Crystal; Functional; Remark; Hole barrier from the first layer into the second [eV]
Al0.125Ga0.875Sb–Hg0.1875Mg0.8125Se heterointerface grown on InP(001); ML-HSE06 + spin-orbit coupling; this method failed a lab check; 2.1
Ga/Al0.5625Ga0.4375As on GaAs(001); ML-HSE06 + spin-orbit coupling; this method failed a lab check; 0.5
gallium arsenide–In0.25Al0.3125Ga0.4375As0.375P0.625 heterointerface grown on InP(001); ML-HSE06 + spin-orbit coupling; this method failed a lab check; 0.4
In0.5Ga0.5As–In0.875Ga0.125P heterointerface grown on In0.875Ga0.125P(110); ML-HSE06 + spin-orbit coupling; this method failed a lab check; 0.5
Hg0.6875Zn0.3125Te–Hg0.125Cd0.875Te heterointerface grown on CdTe(001); ML-HSE06 + spin-orbit coupling; this method failed a lab check; 0.3
Si0.65625Ge0.34375–In0.6875Al0.3125As0.625P0.375 heterointerface grown on Zn0.4375Cd0.5625Se(110); ML-HSE06 + spin-orbit coupling; this method failed a lab check; 0.5
AlAs0.1875Sb0.8125/Al0.8125Ga0.1875As0.125Sb0.875 on In0.5625Al0.4375Sb(001); ML-HSE06 + spin-orbit coupling; this method failed a lab check; -0.1
In0.5Ga0.5P/Al0.875Ga0.125As on GaAs(001); ML-HSE06 + spin-orbit coupling; this method failed a lab check; 0.0
In0.125Al0.875P–GaAs0.4375P0.5625 heterointerface grown on GaAs(001); ML-HSE06 + spin-orbit coupling; this method failed a lab check; -0.7
In0.875Ga0.125P–In0.5Al0.5P heterointerface grown on GaAs(110); ML-HSE06 + spin-orbit coupling; this method failed a lab check; 0.4
In0.6875Ga0.3125As0.625Sb0.375–Al0.4375In0.5625As0.75Sb0.25 heterointerface grown on In0.75Al0.25As(001); ML-HSE06 + spin-orbit coupling; this method failed a lab check; 0.4
In0.625Al0.375As–In0.5Ga0.5As0.875Sb0.125 heterointerface grown on InP(110); ML-HSE06 + spin-orbit coupling; this method failed a lab check; -0.3
In0.4375Al0.0625Ga0.5P/In0.1875Al0.75Ga0.0625As0.5625P0.4375 on GaAs(001); ML-HSE06 + spin-orbit coupling; this method failed a lab check; 0.1
AlAs0.3125P0.6875–In0.5Al0.5As0.0625P0.9375 heterointerface grown on InP(001); ML-HSE06 + spin-orbit coupling; this method failed a lab check; 0.0
Al0.4375Ga0.5625As0.375P0.625/Al0.4375Ga0.5625As0.75Sb0.25 on GaAs(110); ML-HSE06 + spin-orbit coupling; this method failed a lab check; -0.7
In0.375Al0.5Ga0.125N/In0.125Al0.125Ga0.75N on GaN(0001); ML-HSE06 + spin-orbit coupling; this method failed a lab check; 0.1
ZnS0.5625Te0.4375–In0.5Al0.5As0.5Sb0.5 heterointerface grown on InAs(001); ML-HSE06 + spin-orbit coupling; this method failed a lab check; -0.4
Al0.0625Ga0.9375As0.1875Sb0.8125–Hg0.5Zn0.375Cd0.125Se heterointerface grown on AlSb(001); ML-HSE06 + spin-orbit coupling; this method failed a lab check; 0.8
In0.5Al0.5As–In0.375Al0.625As0.75Sb0.25 heterointerface grown on In0.75Ga0.25Sb(001); ML-HSE06 + spin-orbit coupling; this method failed a lab check; -0.1
Hg0.5625Zn0.4375Te–MgSe0.6875Te0.3125 heterointerface grown on GaSb(001); ML-HSE06 + spin-orbit coupling; this method failed a lab check; 1.4
In0.125Ga0.875As–In0.125Al0.375Ga0.5As0.75Sb0.25 heterointerface grown on AlAs0.875Sb0.125(001); ML-HSE06 + spin-orbit coupling; this method failed a lab check; -0.2
ZnS0.9375Se0.0625–gallium arsenide heterointerface grown on GaAs(001); ML-HSE06 + spin-orbit coupling; this method failed a lab check; -1.3
In0.9375Ga0.0625As–AlAs0.1875P0.8125 heterointerface grown on GaAs(001); ML-HSE06 + spin-orbit coupling; this method failed a lab check; 1.1
In0.1875Al0.8125As0.625Sb0.375–Al0.0625Ga0.9375As heterointerface grown on GaAs(001); ML-HSE06 + spin-orbit coupling; this method failed a lab check; 0.3